Task: estimate the ML-HSE06 + spin-orbit coupling result for the Ga0.8125In0.1875As/Al0.9375In0.0625As interface (substrate: GaAs(001)) (remark: this method failed a lab check).
Answer: electron barrier from the first layer into the second 0.33 eV

Task: estimate the ML-DFT (r2SCAN) result for Mn5CrTe9S4 (C2/m).
Answer: shear modulus 13.7 GPa

Q: What does ML-r2SCAN+rVV10 with HSE06 band edges give for a film of cubic ZnSe (100) on monoclinic LaTaO4 (100)?
A: The valence offset (film less substrate) is 2.79 eV.

Q: What does ML-DFT (r2SCAN) give for Hf2Mn6NiRu3 (P-1, #2)?
A: The shear modulus is 76 GPa.

Task: estimate the ML-DFT (r2SCAN) result for the (10-12) surface plane of TiCo2Be (P-31m, #162).
Answer: work function 4.35 eV

Q: What does ML-DFT (r2SCAN) give for a dilute Ba solute in fcc copper?
A: The heat of solution from its element is 4.31 eV.

Q: What does ML-r2SCAN+rVV10 with HSE06 band edges give for hexagonal SrTa4O11 (11-22) covered by orthorhombic Fe3Al2Si4 (001) (remark: this method failed a lab check)?
A: The electron barrier is 0.77 eV.

Q: What does ML-DFT (r2SCAN) give for amorphous SnO2–GeO2–In2O3 (74.2 mol% SnO2, 22.7 mol% GeO2, 3.1 mol% In2O3) (remark: a learned potential made the glass)?
A: The static dielectric constant is 13.6.

Task: estimate the ML-DD-RSH-CAM with spin-orbit coupling result for MgBe8P2Se6 (Imm2, #44).
Answer: estimated band gap 2.89 eV

Task: estimate the ML-hybrid DFT (HSE06) result for K3Ca2CdCl9 (P-3m1, #164).
Answer: estimated band gap 5.67 eV

Task: estimate the ML-DFT (r2SCAN) result for LaAg3S3 (R-3, #148).
Answer: bulk modulus 56 GPa

Task: estimate the ML-DFT (r2SCAN) result for Rb2UZrO6 (Fm-3m, #225).
Answer: electronic permittivity 4.59

Q: What does ML-r2SCAN+rVV10 with HSE06 band edges give for Cr (110)/1L-SnS (remark: this method failed a lab check)?
A: The electron barrier is 0.96 eV.

Task: estimate the ML-HSE06 + spin-orbit coupling result for the MgSe0.5625S0.4375/GaAs interface (substrate: GaAs(001)) (remark: this method failed a lab check).
Answer: electron barrier from the first layer into the second -0.44 eV

Task: estimate the ML-r2SCAN and HSE06 result for Gd(MoO4)(OH) (Ibam).
Answer: static dielectric constant 9.9

Q: What does ML-DFT (r2SCAN) give for a-SiO2/(Lu,B)O_x/a-HfO2 (Lu:B = 75:25 in the interlayer) (remark: a learned potential made the glass; this method failed a lab check; the HfO2 is largely crystalline)?
A: The threshold shift is -0.204 V.

Task: estimate the ML-DFT (r2SCAN) result for the interface between MgAg and H-terminated diamond (111).
Answer: interface energy -0.15 J/m²

Task: estimate the ML-DFT (r2SCAN) result for Rb and I on each other's sites in Rb(NH3)2I (C2/c, #15) (charge: 0).
Answer: energy to exchange two nearby atoms 3.79 eV

Q: What does ML-DFT (r2SCAN) give for amorphous SiO2/HfO2 with an oxide layer of 75% Ra and 25% La (remark: a learned potential made the glass; this method failed a lab check; the HfO2 is largely crystalline)?
A: The threshold shift is -1.025 V.

Task: estimate the ML-DFT (r2SCAN) result for Sr2IrZn8 (Immm, #71).
Answer: plasma frequency 3.96 eV

Task: estimate the ML-DFT (r2SCAN) result for Cd3BeO4 (P-43n, #218).
Answer: static dielectric constant 12.0

Q: What does ML-DFT (r2SCAN) give for NaGeSbO5 (C2/c, #15)?
A: The electronic permittivity by r2SCAN is 3.25.

Task: estimate the ML-DFT (r2SCAN) result for the (11-20) surface of Hf3Ti2Te3 (P63/mcm).
Answer: adsorption energy of C by r2SCAN 1.45 eV

Q: What does ML-DFT (r2SCAN) give for Hf3H2Te2 (I4_1/acd, #142)?
A: The shear modulus is 25.5 GPa.